# Output of a DFT surrogate for known or invented materials (not first-principles results)

LiBeN (space group P21/c), Cu on Be's site by ML-HSE (remark: further charges may be stable) → (+1/0) CTL above the VBM 0.40 eV
crystalline Ta<sub>3</sub>MoC<sub>4</sub>/a-ZrO<sub>2</sub> interface by ML-r²SCAN (remark: a learned potential made the glass; this method failed a lab check) → metal gate effective work function 3.98 eV